Estimates from a network trained on simulations for possibly hypothetical materials:

Crystal  Functional  Remark  Result
tetragonal TaBO4(100) on top of rhombohedral Ga2O3(0001)  ML-r²SCAN+rVV10 with HSE06 band edges  -  band offset VBM(TaBO4) − VBM(Ga2O3) -0.79 eV
cubic Li2AgSb(110) on top of hexagonal ZnO(11-20)  ML-r²SCAN+rVV10 with HSE06 band edges  -  band offset VBM(Li2AgSb) − VBM(ZnO) 2.99 eV
trigonal La2O3(01-11) on top of hexagonal BaAgP(0001)  ML-r²SCAN+rVV10 with HSE06 band edges  -  band offset VBM(La2O3) − VBM(BaAgP) -4.33 eV
rhombohedral CsICl2(01-12) on top of cubic Cu2O(111)  ML-r²SCAN+rVV10 with HSE06 band edges  -  band offset VBM(CsICl2) − VBM(Cu2O) -1.18 eV
tetragonal Na2HgO2(110) on top of orthorhombic P(010)  ML-r²SCAN+rVV10 with HSE06 band edges  -  band offset VBM(Na2HgO2) − VBM(P) -1.60 eV
tetragonal AgGaSe2(110) on top of rhombohedral AgScO2(01-12)  ML-r²SCAN+rVV10 with HSE06 band edges  -  band offset VBM(AgGaSe2) − VBM(AgScO2) 1.20 eV
Fm-3m PbS(100) on Imma Zn2ZrO4(001) [spinel (100)]  ML-r²SCAN+rVV10 with HSE06 band edges  -  band offset VBM(PbS) − VBM(Zn2ZrO4) 2.27 eV
tetragonal Sr3Ti2O7(001) on top of monoclinic Ga2O3(100)  ML-r²SCAN+rVV10 with HSE06 band edges  -  band offset VBM(Sr3Ti2O7) − VBM(Ga2O3) 0.98 eV
cubic Si(111) on top of rhombohedral KHoS2(0001)  ML-r²SCAN+rVV10 with HSE06 band edges  4f levels left out  band offset VBM(Si) − VBM(KHoS2) -0.15 eV
hexagonal CdBr2(0001) [4H polytype] on top of rhombohedral BaGeF6(10-10)  ML-r²SCAN+rVV10 with HSE06 band edges  -  band offset VBM(CdBr2) − VBM(BaGeF6) 2.78 eV
InSe(0001) (P63/mmc) on top of rhombohedral KErTe2(0001)  ML-r²SCAN+rVV10 with HSE06 band edges  4f levels left out  band offset VBM(InSe) − VBM(KErTe2) -1.71 eV
cubic CsHgF3(100) on top of tetragonal BaTiO3(110)  ML-r²SCAN+rVV10 with HSE06 band edges  -  band offset VBM(CsHgF3) − VBM(BaTiO3) -1.09 eV
trigonal SnSe2(0001) on top of tetragonal MgSiAs2(001)  ML-r²SCAN+rVV10 with HSE06 band edges  -  band offset VBM(SnSe2) − VBM(MgSiAs2) -0.23 eV
tetragonal Bi2O2Te(103) on top of tetragonal CuInSe2(101)  ML-r²SCAN+rVV10 with HSE06 band edges  -  band offset VBM(Bi2O2Te) − VBM(CuInSe2) 0.24 eV
rhombohedral CuInO2(11-20) on top of cubic SrTiO3(100), coincidence cell 3  ML-r²SCAN+rVV10 with HSE06 band edges  -  band offset VBM(CuInO2) − VBM(SrTiO3) 1.58 eV
cubic VFeSb(110) on top of hexagonal SrIn2P2(10-10)  ML-r²SCAN+rVV10 with HSE06 band edges  -  band offset VBM(VFeSb) − VBM(SrIn2P2) -0.93 eV